Surrogate-model predictions

tin (110) [I4₁/amd]/VFeSb (100) [F4̄3m] stack | ML-predicted r2SCAN+rVV10 (remark: this method failed a lab check: work of separation) | interface separation energy: 2.23 J/m^2
niobium phosphide (103) [I4₁md]/chromium tetraboride (100) [Pnnm] stack | ML-predicted r2SCAN+rVV10 | interface separation energy: 3.66 J/m^2
dimolybdenum nitride (101)–sodium (110) interface | ML-predicted r2SCAN+rVV10 (remark: this method has passed no lab check, and failed one on pairs that react) | work of interfacial separation per unit area: 1.48 J/m^2
HoRh (100) [Pm3̄m]/SrZn₂P₂ (0001) [P3̄m1] stack | ML-predicted r2SCAN+rVV10 (remark: this method failed a lab check: work of separation) | interface separation energy: 2.62 J/m^2
TaRu (101) [P4/mmm]/BaAgP (101̄0) [P6₃/mmc] stack | ML-predicted r2SCAN+rVV10 (remark: this method failed a lab check: work of separation) | interface separation energy: 1.81 J/m^2
GST (0001) [P3̄m1]/germanium monosulfide (001) [Pnma] stack | ML-predicted r2SCAN+rVV10 | interface separation energy: 0.23 J/m^2
Pm-3m FeRh(100) on I41/amd Sn(101) | ML-predicted r2SCAN+rVV10 | interface separation energy: 2.82 J/m^2
Pna21 MgGeN2(010) on I-4 ZnGa2S4(100) | ML-predicted r2SCAN+rVV10 | interface separation energy: 0.86 J/m^2
silver (100) [Fm3̄m]/indium germanate (010) [C2/m] stack | ML-predicted r2SCAN+rVV10 (remark: this method failed a lab check: work of separation) | interface separation energy: 1.27 J/m^2
P63/mmc TlInS2(0001) on F-43m GaP(111)B | ML-predicted r2SCAN+rVV10 | interface separation energy: 0.45 J/m^2
Cmcm TaB(010) on C2/m Sc2Si2O7(110) | ML-predicted r2SCAN+rVV10 (remark: this method failed a lab check: work of separation) | interface separation energy: 2.52 J/m^2
yttrium sesquicarbide (110) [I4̄3d]/copper(I) iodide (110) [F4̄3m] stack | ML-predicted r2SCAN+rVV10 (remark: this method failed a lab check: work of separation) | interface separation energy: 1.61 J/m^2
ScRh₃ (100) [Pm3̄m]/niobium nitride (101̄1) [P6̄m2] stack | ML-predicted r2SCAN+rVV10 | interface separation energy: 4.61 J/m^2
Cmmm BiTi8O7(010) on Fm-3m Ir2P(100) | ML-predicted r2SCAN+rVV10 | interface separation energy: 3.83 J/m^2
Ni₂In₃ (101̄0) [P3̄m1]/lead sulfide (100) [Fm3̄m] stack | ML-predicted r2SCAN+rVV10 (remark: this method failed a lab check: work of separation) | interface separation energy: 1.11 J/m^2
molybdenum (110) [Im3̄m]/RbNdSe₂ (0001) [R3̄m] stack | ML-predicted r2SCAN+rVV10 (remark: this method failed a lab check: work of separation) | interface separation energy: 0.35 J/m^2
neodymium monosulfide (100) [Fm3̄m]/CuAu (110) [P4/mmm] stack | ML-predicted r2SCAN+rVV10 | interface separation energy: 1.66 J/m^2
Fd-3m Si(111) on P-3m1 CaCd2P2(10-11) | ML-predicted r2SCAN+rVV10 | interface separation energy: 1.26 J/m^2
I4/mcm Nb5Si3(110) on Pnma Co2Si(001) | ML-predicted r2SCAN+rVV10 | interface separation energy: 4.43 J/m^2
AuZn (110) [Pm3̄m]/Nb₂Se (100) [C2/m] stack | ML-predicted r2SCAN+rVV10 | interface separation energy: 1.9 J/m^2
yttrium disilicide (101̄0) [P6/mmm]/Cu₃Au (110) [Pm3̄m] stack | ML-predicted r2SCAN+rVV10 | interface separation energy: 2.74 J/m^2
titanium (0001) [P6₃/mmc]/Ir₃Si (110) [I4/mcm] stack | ML-predicted r2SCAN+rVV10 | interface separation energy: 7.03 J/m^2
Ti₃Ge (110) [I4̄]/ditantalum boride (211) [I4/mcm] stack | ML-predicted r2SCAN+rVV10 | interface separation energy: 4.1 J/m^2
Fm-3m Cu(100) on Pnma SrZrO3(101) | ML-predicted r2SCAN+rVV10 (remark: this method failed a lab check: work of separation) | interface separation energy: 1.39 J/m^2
LiTl (111) [Pm3̄m]/zinc hexafluorostannate (011̄2) [R3̄] stack | ML-predicted r2SCAN+rVV10 (remark: this method failed a lab check: work of separation) | interface separation energy: 1.13 J/m^2
HoTl (111) [Pm3̄m]/titanium (101̄0) [P6₃/mmc] stack | ML-predicted r2SCAN+rVV10 | interface separation energy: 2.95 J/m^2
lutetium (0001) [P6₃/mmc]/tungsten (100) [Pm3̄n] stack | ML-predicted r2SCAN+rVV10 | interface separation energy: 4.26 J/m^2
pentatungsten trisilicide (101)–lanthanum (001) interface | ML-predicted r2SCAN+rVV10 (remark: this method has passed no lab check, and failed one on pairs that react) | work of interfacial separation per unit area: 3.29 J/m^2
yttrium tantalate (010)–calcium (111) interface | ML-predicted r2SCAN+rVV10 (remark: this method failed a lab check: a work of adhesion's change between two substrates) | work of interfacial separation per unit area: 1.16 J/m^2
lanthanum niobate (221̄) [C2/c]/indium monoselenide (0001) [P6̄m2] stack | ML-predicted r2SCAN+rVV10 | interface separation energy: 0.45 J/m^2
Zn(0001) on CdF2(111) (fluorite structure) | ML-predicted r2SCAN+rVV10 (remark: this method failed a lab check: a work of adhesion's change between two substrates) | work of interfacial separation per unit area: 0.65 J/m^2
Pm-3n V3Sb(111) on Cmce Ga(001) | ML-predicted r2SCAN+rVV10 | interface separation energy: 3.21 J/m^2